Machine-learning estimates (not simulated directly):

ML-r2SCAN+rVV10 run on VSi2H6SeCl (P21/c), (21-1) surface finished: E_surf = 0.14 J/m^2
ML-r²SCAN run on tetragonal Y2ScAuC(212) surface (P4/mmm, No. 123) finished: E_surf = 1.33 J/m^2
ML-r²SCAN run on rhombohedral calcium silicon nitride(01-12) surface (R-3m, No. 166) finished: E_surf = 0.70 J/m^2
ML-r²SCAN run on orthorhombic Lu3AgS10(023) surface (Cmcm, No. 63) finished: E_surf = 0.38 J/m^2
ML-r2SCAN+rVV10 run on orthorhombic MgWTeO6(001) surface (P21212, No. 18) finished: E_surf = 0.43 J/m^2
ML-r²SCAN run on triclinic Ag16SnPt7O24(100) surface (P1, No. 1) finished: E_surf = 0.93 J/m^2
ML-r2SCAN+rVV10 run on tetragonal CaSnTe2(101) surface (I41/amd, No. 141) finished: E_surf = 0.43 J/m^2
ML-r²SCAN run on orthorhombic LiAsTeO6(103) surface (Imma, No. 74) finished: E_surf = 1.01 J/m^2
ML-r²SCAN run on cubic BaVF7(111) surface (Pa-3, No. 205) finished: E_surf = 0.23 J/m^2
ML-r2SCAN+rVV10 run on LiAlGe5 (C2), (20-1) surface finished: E_surf = 1.06 J/m^2
ML-r²SCAN run on Y2LaCuF8 (I4/mmm), (213) surface finished: E_surf = 0.52 J/m^2
ML-r2SCAN+rVV10 run on trigonal rubidium iodide(10-11) surface (P-3m1, No. 164) finished: E_surf = 0.19 J/m^2